formula; symmetry; case; theory; close anti-site pair energy [eV]
CaBiIrO₆; P-31c; single Ca ↔ Bi site swap, charge: 0; ML-DFT-r2SCAN; 1.18
SbS₂; Cmcm; single Sb ↔ S site swap, charge: 0; ML-r2SCAN+rVV10; 1.48
BaRu₂Ga₂; I4/mmm; single Ga ↔ Ru site swap, charge: 0; ML-DFT-r2SCAN; 1.77
AgAl₅Te₈; P-42m; single Al ↔ Ag site swap, charge: 0; ML-r2SCAN+rVV10; 0.21
Te₅Si₂B; I4/mcm; single B ↔ Si site swap, charge: 0; ML-DFT-r2SCAN; 0.94
RaBaWO₅; Pnma; single Ra ↔ Ba site swap, charge: 0; ML-DFT-r2SCAN; 0.34
Ta₃W₂Mo₄; I4/mmm; single W ↔ Ta site swap, charge: 0; ML-DFT-r2SCAN; -0.03
BaLa2; Fd-3m; La and Ba on each other's sites, charge: 0; ML-DFT-r2SCAN; 0.03
MgCdPN3; Pna21; Cd and P on each other's sites, charge: 0; ML-DFT-r2SCAN; 5.27
TaGe₁₆; Cmcm; single Ta ↔ Ge site swap, charge: 0; ML-DFT-r2SCAN; 2.95
ZnMoO₄; P2/c; single Zn ↔ Mo site swap, charge: 0; ML-DFT-r2SCAN; 3.71
Y₄AlSe₂; R-3m; single Al ↔ Y site swap, charge: 0; ML-DFT-r2SCAN; 3.01
YTh₃C₄; R-3m; single Th ↔ Y site swap, charge: 0; ML-DFT-r2SCAN; -0.23
LiMoO₃; R3c; single Mo ↔ Li site swap, charge: 0; ML-r2SCAN+U; 1.84
ordered Hg₀.₄Zn₀.₆O; Cmc2₁; single Hg ↔ Zn site swap, charge: 0; ML-DFT-r2SCAN; 0.44
LaSiIn₅; P4/mmm; single In ↔ Si site swap, charge: 0; ML-DFT-r2SCAN; 0.51
Zr₅Os₄Ag; P4/mmm; single Ag ↔ Os site swap, charge: 0; ML-DFT-r2SCAN; 0.36
Fr₃OsO₄; I4/mmm; single Fr ↔ Os site swap, charge: 0; ML-DFT-r2SCAN; 4.95
Ta₆Ni₁₆Ba₇; Fm-3m; single Ta ↔ Ni site swap, charge: 0; ML-DFT-r2SCAN; 1.71
CoTe; F-43m; Co and Te on each other's sites, charge: 0; ML-DFT-r2SCAN; 5.96
WMnB; Pmma; W and B on each other's sites, charge: 0; ML-DFT-r2SCAN; 4.43
TiMnNiAl; F-43m; single Mn ↔ Ni site swap, charge: 0; ML-DFT-r2SCAN; 0.15
Cu2ZnSiS4; P-421m; Si and Zn on each other's sites, charge: 0; ML-DFT-r2SCAN; 1.97
As₃Te₂; P4mm; single As ↔ Te site swap, charge: 0; ML-DFT-r2SCAN; 0.13
HfFe₃Si₂; C2/m; single Fe ↔ Hf site swap, charge: 0; ML-DFT-r2SCAN; 2.31
Lu₃Os₂Ga₉; Immm; single Ga ↔ Lu site swap, charge: 0; ML-DFT-r2SCAN; 2.38
Zr3Rh3C; Fd-3m; Rh and Zr on each other's sites, charge: 0; ML-DFT-r2SCAN; 2.39
LaAlGa₅C₃N₃; P2₁; single C ↔ N site swap, charge: 0; ML-DFT-r2SCAN; 0.30
LuRuB₄; Pbam; single Lu ↔ Ru site swap, charge: 0; ML-DFT-r2SCAN; 5.20
LiMnUSe₄; Imma; single Mn ↔ Li site swap, charge: 0; ML-r2SCAN+rVV10; 0.16
ordered In₀.₂₅Ga₀.₇₅P; P-43m; single Ga ↔ In site swap, charge: 0; ML-DFT-r2SCAN; -0.14
Zr₄Ta₂C₅; C2/m; single Ta ↔ Zr site swap, charge: 0; ML-DFT-r2SCAN; 0.20